Surrogate-model predictions for possibly hypothetical materials (not simulated directly).

Task: estimate the ML-r²SCAN result for SrSi2GeO4 (C2/c).
Answer: predicted band gap Eg 0.4 eV

Q: What does ML-r²SCAN give for monoclinic Nb2Co6B2Ir3Pt (C2/m)?
A: The predicted band gap Eg is 0.0 eV.